At the ML-r²SCAN+rVV10 level, the rhombohedral ordered Zr₀.₂₅Ti₀.₇₅Sb(10-11) surface [R3] shows a surface energy of 1.28 J/m².

According to ML-r2SCAN, amorphous Ta₀.₅₃Ba₀.₄₁Al₀.₀₆O₁.₈₃ (remark: a learned potential made the glass) has a static dielectric constant of 14.0.

According to ML-r²SCAN and r²SCAN+rVV10, InAlSeO2 [Cmc21] has a static dielectric constant κ of 10.5.

At the ML-r2SCAN level, a neutral N vacancy in Sr3CaTi16N20 [Cmmm] (N-rich) shows an E_form of 2.77 eV.

At the ML-r2SCAN level, HoIrV3 [I4mm] shows an enthalpy of formation of -0.34 eV atom⁻¹.

According to ML-r2SCAN, the orthorhombic HNbMo₂O₉(110) surface [Cmm2] has an E_vac − E_VBM of 7.99 eV.

At the ML-r²SCAN+rVV10 with HSE06 band edges level, Rh(001)/WO₃(001) shows an Ec − EF at the interface of 0.27 eV.

According to ML-r²SCAN+rVV10 with HSE06 band edges, the RbTbSe₂(0001)/SnSe(100) (Pnma) interface (remark: 4f levels left out) has a hole barrier from the film into the substrate of 0.99 eV.

According to ML-r2SCAN, Ta and Mo on each other's sites in TaMn21Mo2C5 [Cm] (charge: 0) has a formation energy of a pair of neighbouring anti-site defects of -0.30 eV.

According to ML-r²SCAN+rVV10, RbKCrF5 [Cmcm] has a predicted electronic band gap of 3.05 eV.

According to ML-r2SCAN, a neutral Ga vacancy (V_Ga) in monoclinic CaLaGaHfO₆ [Pc] (Ga-rich conditions) has an E_form of 9.26 eV.

At the ML-HSE06 level, orthorhombic Mn₉Co₈GeB₃ [Pmm2] shows a predicted electronic band gap of 0.00 eV.